By comparison, the ML-estimated volume per atom of Ba$_{8}$Na$_{3}$Re$_{3}$Ni$_{2}$O$_{22}$ is 13.62 Å³.